Estimated by a model fitted to DFT

formula	symmetry	case	method	binding energy of the complex formed via Y_Zr(0) + O_i(+2) → Y_Zr–O_i(+2) [eV]
HfZrO4	Pc	Y on Zr's site next to interstitial O, an ordered alloy	ML-estimated HSE06	0.69